These calculated values have been blurred a little, so none is exact.

The approximate r²SCAN data give the energy change on moving from the main interface site to an interstitial site in the bulk of silicon for H in an interfacial interstitial site of the Si-on-Si0.75Ge0.25(001) heterostructure (1.66 x 10^14 cm^-2) (remark: the alloy is an ordered stand-in) as 0.0 eV.
As for O on P's site next to a vacancy of In in zinc-blende InP (F-43m) (remark: O_P–v_In can rearrange into a lower defect), the E_CBM - E(0/-) with approximate HSE06 comes out at about 0.98 eV.
In the case of Mg in Au at 900 K, the Gibbs energy of GB segregation from approximate r²SCAN is -0.5 eV.
According to approximate HSE06 + spin-orbit coupling, the conduction band offset E_c(In0.125Al0.875As0.8125Sb0.1875) − E_c(MgSe) for the MgSe–In0.125Al0.875As0.8125Sb0.1875 heterointerface (substrate: InP(110)) (remark: this method failed a lab check: barrier for electrons) equals 0.25 eV.
For C substituting for Ge or Si at the Si0.75Ge0.25/Si(001) heterointerface (1.69 x 10^14 cm^-2) (remark: the alloy is an ordered stand-in), the energy for Si-site substitution in the sixth atomic plane of Si with respect to the main interfacial site expected from approximate r²SCAN is about 0.00 eV.
The approximate r²SCAN+rVV10 with HSE06 band edges functional places the conduction band offset E_c(HgCdTe2) − E_c(MgTa2O6) for P-4m2 HgCdTe2(001) [zincblende (100)] on P42/mnm MgTa2O6(100) at -0.9 eV.
Approximate r²SCAN | Au in Ag at 750 K | Gibbs energy of GB segregation | about 0.11 eV
The approximate r²SCAN functional places the E_m (3D, upper bound) for He(i) diffusion in rutile SnO2 (neutral) at 1.38 eV.
The approximate HSE06 data give the pair binding energy for neutral pair from neutral constituents (positive if bound) for Cd on Ga's site next to Zn on Ga's site in zinc-blende GaP (F-43m) as about 0.66 eV.
With exchange and correlation described by approximate r²SCAN, the pair binding energy for Ca(La)′ + V(La)′′′ ⇌ (Ca(La)-V(La))′′′′ (positive if bound) for the V(La)–Ca(La) center in rhombohedral LaAlO3 (R-3c) (remark: Ca_La–v_La(-4) may not be converged) is about -0.20 eV.
For N_As at the Al0.25Ga0.75As/GaAs(001) interface (1.56 x 10^14 cm^-2), we find the approximate r²SCAN energy to transfer the dopant from the Al0.25Ga0.75As interior to the interface to be about 0.00 eV.
Property: migration barrier in all three dimensions; system: vacancy-mediated selenium diffusion on the arsenic sublattice in zinc-blende AlAs (+2 charge state) (remark: The guest and the vacancy have formal charges of one sign, so they may repel, and be kept together only by the definition); approximate HSE06 value: 2.29 eV.
According to approximate HSE06, the segregation energy from bulk Si for Li as an interstitial at the interface of Si0.75Ge0.25 on Si(110) (1.19×10¹⁴ per cm²) (remark: the alloy is an ordered stand-in) equals -0.07 eV.
With the approximate r²SCAN functional, the ΔE (interface interstitial minus main interface site) for an interstitial F atom at the Si0.5Ge0.5-on-Si(001) interface (1.69 x 10^14 cm^-2) (remark: the alloy is an ordered stand-in) works out to 0.0 eV.
Approximate r²SCAN | Fe(i) diffusion in bulk 2H-MoS2 (+1 charge state, unpaired electrons: 3) | migration energy in the (0 0 1) plane | 0.6 eV
According to approximate r²SCAN, the migration energy in the (0 0 1) plane for vacancy-mediated aluminum diffusion on the titanium sublattice in C54 TiSi2 equals 4.5 eV.
